Machine-learning estimates (not first-principles results).

At the ML-r²SCAN+rVV10 level, Ba₂Ge₂S₅ (Pnma) shows a vibrational Helmholtz free energy at 298 K of -23 meV per atom.

According to ML-r²SCAN+U, Ni2As2O7 (C2/m) has a vibrational Helmholtz free energy at 298 K of 48 meV per atom.

At the ML-r²SCAN+U level, BaFeF₄ (Cmc2₁) shows a vibrational Helmholtz free energy at 298 K of -7 meV per atom.

At the ML-r²SCAN+rVV10 level, Ca₂GeTe₅ (Cm) shows a vibrational Helmholtz free energy at 298 K of -61 meV per atom.

At the ML-r²SCAN level, KYbO₂ (R3̄m) shows a vibrational Helmholtz free energy at 298 K of 9 meV per atom.

According to ML-r²SCAN+rVV10, Cs₃GaS₃ (P2₁/c) has a vibrational Helmholtz free energy at 298 K of -55 meV per atom.

According to ML-r²SCAN, ScTa₃Ir₄ (Pmmn) has a vibrational Helmholtz free energy at 298 K of -35 meV per atom.

According to ML-r²SCAN, TiB2 (P6/mmm) has a vibrational Helmholtz free energy at 298 K of 94 meV per atom.

According to ML-r²SCAN, Mn₅Ge (Cmmm) has a vibrational Helmholtz free energy at 298 K of -14 meV per atom.

At the ML-r²SCAN+rVV10 level, Nb₄Br₈NO₇ (P1̄) shows a vibrational Helmholtz free energy at 298 K of 2 meV per atom.

According to ML-r²SCAN, Na₂CaSi₂O₆ (Fdd2) has a vibrational Helmholtz free energy at 298 K of 55 meV per atom.

According to ML-r²SCAN, HgPdP₂O₇ (C2/c) has a vibrational Helmholtz free energy at 298 K of 55 meV per atom.